Estimates, from a fitted model

For each compound: ML-estimated high-frequency dielectric constant; ML-estimated enthalpy of formation [eV/atom]; ML-estimated incompressibility [GPa]; ML-estimated thermal expansion coefficient [10⁻⁶ K⁻¹]; ML-estimated Debye θ [K]
Cu2ZnSn0.8Ge0.2O4 is 4.8 -1.32 123 6.1 360
Zr2N2O is 7.1 -2.43 209 6.9 548
Y0.45Bi0.55PO4 is 3.6 -2.60 89 8.6 406
HgPS0.18Se2.82 is 7.9 -0.22 24.4 19.4 148
calcium chromium iron sulfide (CaCr4Fe2S9) is 10 -0.94 81 10.7 374
Na2LaGaI2O11 is 3.2 -1.53 71 18.5 364
aluminum indium nitride (Al0.96In0.04N) is 4.3 -1.57 203 4.0 891
Al0.64In0.13Ga0.23N0.9P0.1 is 4.9 -1.13 171 4.3 678
Mo3As2O11 is 4.6 -1.77 35.1 15.3 314
manganese bismuth aluminum telluride (MnBi0.2Al1.8Te4) is 7.8 -0.56 30.5 8.6 188
BiYTeO2 is 9 -2.10 72 16.1 235
sodium iron selenide (NaFeSe2) is 6.8 -0.73 26.7 20.3 193
CaIBr is 3.4 -2.10 15.0 27.3 148
bismuth yttrium vanadium oxide (Bi0.68Y0.32VO4) is 5.2 -2.33 96 8.1 344
As2Be is 10 -0.25 71 7.5 417
cerium lanthanum oxide (Ce0.98La0.02O2) is 5.6 -3.80 206 11.5 453
LaMnTeAs is 10 -1.22 48.0 12.7 214
Fe2Sn2Ge2S9 is 8 -0.50 35.8 12.2 263
Lu0.15Ne0.85 [Fm-3m, No. 225] is 2.3 -1.04 4.56 37.8 109
NF3 is 1.8 -0.56 3.77 40.3 139
CuGeO6Te is 4.0 -1.33 128 7.6 465
ZrCl0.155Br2.945 is 8 -1.64 16.1 28.3 149
strontium sodium vanadium oxide (SrNaVO4) is 3.3 -2.77 63 14.8 401
Cd3Si3B2P8 is 10 -0.25 99 5.5 413